This document contains no calculations or measurements, only machine-learned estimates of what each named method would give. Some random noise has been added.

In estimated r2SCAN+rVV10, the relaxed work of separation associated with C-ended ζ-Fe2N-type W2C(110) coated with Ru(0001), with B at a coverage of 1/4 ML at the boundary (remark: this method has passed no lab check, and failed one on pairs that react) is about 4.2 J/m².
The estimated r2SCAN+rVV10 impurity-modified work of separation for N-ended tungsten carbide-type TaN(10-12) covered first with 9.4 O atoms per square nanometre and then with W(110) (remark: this method has passed no lab check, and failed one on pairs that react) is 1.5 J/m².
Within estimated r2SCAN, the work of separation (relaxed separated slabs minus the joined interface, per unit area, with the impurity on its preferred side) for In(101) bonded to Ti-ended Mn5Si3-type Ti5Si3(0001) with C impurities at 6.3e14 cm⁻² in between (remark: not checked against measurements) comes to 1.4 J/m².
With estimated r2SCAN+rVV10, the work of separation (relaxed, with the impurity staying on whichever surface gives the lower energy) for Al3Sc(111) bonded to WSi2(001) (molybdenum disilicide structure) with 1/2 ML of B in between (remark: this method has passed no lab check, and failed one on pairs that react) is about 2.65 J/m2.
The estimated r2SCAN number for the work of separation of Al(001) on rock salt-type LiF(001) with 4.2e14 atoms/cm² of Zr between them (remark: not checked against measurements) is 0.6 J/m².
Based on estimated r2SCAN+rVV10, the separation energy per unit area (after relaxation, impurity kept on the side that minimizes the energy) for W(110) on rock salt-type HfC(001) with a sheet density of 1.4e15 O atoms per cm² trapped beneath the film (remark: this method has passed no lab check, and failed one on pairs that react) is estimated at 0.6 J/m2.
The predicted work of separation (relaxed separated slabs minus the joined interface, per unit area, with the impurity on its preferred side) for the NiAl(110)/WB(112) (α-MoB structure) boundary decorated with 10.4 atoms of C per square nanometre (remark: not checked against measurements), using estimated r2SCAN, is about 2.1 J/m².
Turning to Ni(111)/RuO2(110) (rutile structure) with 5.1 atoms/nm² of S between film and substrate (remark: this method has passed no lab check, and failed one on pairs that react), the estimated r2SCAN+rVV10 work of separation after relaxation amounts to 2.0 J/m².
The entry for the Pt(001)/rutile-type IrO2(110) boundary decorated with 3.0 atoms of Cl per square nanometre (remark: not checked against measurements) records the estimated r2SCAN interfacial work of separation (both surfaces relaxed, impurity retained by the one that binds it more strongly) as about 1.1 J/m2.
If estimated r2SCAN is used for Cr(110) deposited over 3/4 ML of N on bixbyite-type Y2O3(110) (remark: not checked against measurements), the resulting relaxed work of separation is about 0.81 J/m2.
